A fitted model's guesses for possibly hypothetical materials

[ML-r²SCAN+U and HSE06] MnAl₄O₈ (space group C2/m): intensity of the strongest IR band = 2470 km/mol
[ML-DFT (r2SCAN)] Li6WN4 (space group P42/nmc): intensity of the strongest IR band = 2521 km/mol